These calculated values have been blurred a little, so none is exact.

If you need the binding energy (neutral pair from neutral constituents, > 0 is attractive) for a defect pair of a vacant Si site and H at an interstitial site (Va(Si)–H(i)) in 4H-silicon carbide (remark: v_Si–H_i can rearrange into a lower defect; v_Si can rearrange into a lower defect), approximate hybrid DFT (HSE06) gives 4.71 eV.
The approximate hybrid DFT (HSE06) functional places the binding energy (neutral pair from neutral constituents, > 0 is attractive) for S on N's site next to a vacancy of Ga in wurtzite GaN (P63mc) (remark: S_N–v_Ga can rearrange into a lower defect) at about 4.55 eV.
For a defect pair of a vacant O site and a vacant Si site (Va(O)–Va(Si)) in hafnium silicate (I4_1/amd) (remark: v_O–v_Si can rearrange into a lower defect; v_Si(0) can rearrange into a lower defect; v_Si can rearrange into a lower defect), the approximate hybrid DFT (HSE06) binding energy (neutral pair from neutral constituents, > 0 is attractive) is about 6.4 eV.
The approximate hybrid DFT (HSE06) functional places the binding energy (neutral pair from neutral constituents, > 0 is attractive) for Hf on Al's site next to N on O's site in α-Al2O3 (R-3c) at about 5.04 eV.
For the binding energy (neutral pair from neutral constituents, > 0 is attractive) for a defect pair of a N-for-O substitution and a N-for-O substitution (N(O)–N(O)) in alpha-quartz germanium dioxide (P3_121), the approximate hybrid DFT (HSE06) value is 0.54 eV.
Using approximate hybrid DFT (HSE06), we find that the binding energy (neutral pair from neutral constituents, > 0 is attractive) for a defect pair of a Cl-for-S substitution and a P-for-S substitution (Cl(S)–P(S)) in molybdenite (molybdenum disulfide) (P6_3/mmc) is 0.77 eV.
Note that the approximate hybrid DFT (HSE06) binding energy (neutral pair from neutral constituents, > 0 is attractive) for a defect pair of a Nb-for-Hf substitution and H at an interstitial site (Nb(Hf)–H(i)) in baddeleyite-type hafnium oxide is about 2.1 eV.
For Mg on Al's site next to interstitial H in theta-Al2O3 (C2/m), approximate hybrid DFT (HSE06) gives the binding energy (neutral pair from neutral constituents, > 0 is attractive) as about 6.03 eV.
Modelling a vacancy of Te next to a vacancy of Te in zinc-blende CdTe (F-43m) with approximate hybrid DFT (HSE06), one finds that the binding energy (neutral pair from neutral constituents, > 0 is attractive) is about 0.20 eV.
Question: For B on Si's site next to interstitial Fe in diamond cubic Si (Fd-3m), what is the binding energy (neutral pair from neutral constituents, > 0 is attractive) in approximate hybrid DFT (HSE06)? Answer: about 1.61 eV.
Turning to a defect pair of a Na-for-Cd substitution and H at an interstitial site (Na(Cd)–H(i)) in zinc-blende cadmium telluride (F-43m), the approximate hybrid DFT (HSE06) binding energy (neutral pair from neutral constituents, > 0 is attractive) amounts to about 2.13 eV.
For the binding energy (neutral pair from neutral constituents, > 0 is attractive) for C on O's site next to S on O's site in β-Ga2O3 (C2/m), the approximate hybrid DFT (HSE06) value is 1.29 eV.
At the approximate hybrid DFT (HSE06) level, the binding energy (neutral pair from neutral constituents, > 0 is attractive) for a defect pair of a Nb-for-Mo substitution and a P-for-S substitution (Nb(Mo)–P(S)) in 2H-molybdenum disulfide is about 0.02 eV.
We report the approximate hybrid DFT (HSE06) binding energy (neutral pair from neutral constituents, > 0 is attractive) for a defect pair of a C-for-O substitution and a Mg-for-Zr substitution (C(O)–Mg(Zr)) in monoclinic zirconia as 4.67 eV.
Here the binding energy (neutral pair from neutral constituents, > 0 is attractive) for a defect pair of a Cd-for-Ga substitution and interstitial Ga (Cd(Ga)–Ga(i)) in wurtzite gallium nitride (P6_3mc) is given by approximate hybrid DFT (HSE06) as 3.5 eV.
Checked the approximate hybrid DFT (HSE06) binding energy (neutral pair from neutral constituents, > 0 is attractive) for a defect pair of a C-for-As substitution and a vacant As site (C(As)–Va(As)) in cubic boron arsenide (remark: C_As–v_As(0) can rearrange into a lower defect; v_As(0) can rearrange into a lower defect) and got 1.86 eV.
